Within ML-r²SCAN, AgAlGe₂O₆ (I-4) is found to have a longitudinal sound velocity of 4.41 km/s.
Sr₂GdWO₆ (P2₁/c) was studied in ML-r²SCAN, where its energy gain of the FM state over the most stable alternative spin configuration equals -2 meV per magnetic atom.
Ba₂TiS₄ (P2₁/m) (T/K = 300) was studied in ML-r²SCAN+rVV10, where its 100 × κC/(κP + κC) equals 11.1.
Na₂HF (P-4m2) was studied in ML-r²SCAN+rVV10, where its density-of-states mass md* for holes equals 6.3 m_0.